ML-r²SCAN predicts that RuSnZr2 (P4/mmm, tetragonal) has an elastic stiffness C11 of 201 GPa.
ML-r²SCAN gives AuPd2ScZn2 (P-3m1, trigonal) an elastic stiffness C11 of 202 GPa.